Estimates for ideal, clean interfaces

Fm-3m Th(100) on Pnnm Ti2Se(110) by ML-r2SCAN+rVV10 → ideal work of separation 2.69 J/m2
F-43m CuCl(110) on F-43m CdSe(110) by ML-r2SCAN+rVV10 → ideal work of separation 0.32 J/m2
Pm-3m AuZn(111) on P-3m1 Mg3Sb2(0001) by ML-r2SCAN+rVV10 (remark: this method failed a lab check: work of separation) → ideal work of separation 1.86 J/m2
film of Cu(111) on PtSi(111) by ML-r2SCAN+rVV10 (remark: this method has passed no lab check, and failed one on pairs that react) → ideal work of separation 2.74 J/m2